Surrogate-model predictions

Pm-3m YbIn(100) on Pnma HfSi(210) / ML-estimated r2SCAN+rVV10 / W_sep 2.05 J/m2
P63/mmc Ta2GaC(0001) on Pm-3m YMg(110) / ML-estimated r2SCAN+rVV10 / W_sep 3.36 J/m2
cubic CaS(100)/cubic KCl(100) interface / ML-estimated r2SCAN+rVV10 / W_sep 0.26 J/m2
P63/mmc Hf(0001) on R-3c GaF3(0001) / ML-estimated r2SCAN+rVV10 (remark: this method failed a lab check: work of separation) / W_sep 3.07 J/m2
orthorhombic PtSi(100)/cubic Co2MnSi(110) interface / ML-estimated r2SCAN+rVV10 / W_sep 3.23 J/m2
cubic SnTe(111)/SiO2(100) (P43212) interface / ML-estimated r2SCAN+rVV10 / W_sep 2.05 J/m2
cubic VH2(111)/bcc Nb(111) interface / ML-estimated r2SCAN+rVV10 / W_sep 3.23 J/m2
P-AuBr(001)/tetragonal BaTiO3(110) interface / ML-estimated r2SCAN+rVV10 / W_sep 0.28 J/m2
cubic LaH2(110)/tetragonal Ta2B(001) interface / ML-estimated r2SCAN+rVV10 / W_sep 1.75 J/m2
Cu3Au(111)/LaInO3(010) (orthorhombic perovskite structure) interface / ML-estimated r2SCAN+rVV10 (remark: this method failed a lab check: a work of adhesion's change between two substrates) / W_sep 1.89 J/m2
cubic CoGa(111)/rutile RuO2(100) interface / ML-estimated r2SCAN+rVV10 / W_sep 2.75 J/m2
orthorhombic Mo2C(010)/D8m V5Si3(101) interface / ML-estimated r2SCAN+rVV10 / W_sep 5.44 J/m2
anti-ThCr2Si2-type La2BiO2(101)/rhombohedral Pd20Te7(11-20) interface / ML-estimated r2SCAN+rVV10 / W_sep 1.54 J/m2
cubic LiBr(100)/cubic NaCl(100) interface / ML-estimated r2SCAN+rVV10 / W_sep 0.47 J/m2
I4/mcm CuAl2(110) on Im-3m Ta(111) / ML-estimated r2SCAN+rVV10 / W_sep 4.62 J/m2
L12 ThRh3(111)/cubic GeTe(100) interface / ML-estimated r2SCAN+rVV10 (remark: this method failed a lab check: work of separation) / W_sep 2.7 J/m2
cubic Laves phase ScNi2(111)/MAX-phase Ti2AlN(0001) interface / ML-estimated r2SCAN+rVV10 / W_sep 4.95 J/m2
trigonal Li2ZrF6(10-10)/orthorhombic Si2N2O(010) interface / ML-estimated r2SCAN+rVV10 / W_sep 1.4 J/m2
rock-salt PaAs(100)/NaCl-type NdS(100) interface / ML-estimated r2SCAN+rVV10 / W_sep 2.03 J/m2
orthorhombic AuSn4(010)/cubic LiI(100) interface / ML-estimated r2SCAN+rVV10 (remark: this method failed a lab check: work of separation) / W_sep 0.27 J/m2
tetragonal Nb5Te4(100)/tetragonal KAlF4(001) interface / ML-estimated r2SCAN+rVV10 (remark: this method failed a lab check: work of separation) / W_sep 0.08 J/m2
Ca(111)/WSi-ended W5Si3(110) (W5Si3 structure) interface / ML-estimated r2SCAN+rVV10 (remark: this method has passed no lab check, and failed one on pairs that react) / W_sep 2.49 J/m2
pyrite-type PdAs2(110)/tetragonal Mo3B2(110) interface / ML-estimated r2SCAN+rVV10 / W_sep 3.52 J/m2
F-43m CuCl(110) on Cmcm Ta3N5(001) / ML-estimated r2SCAN+rVV10 / W_sep 1.32 J/m2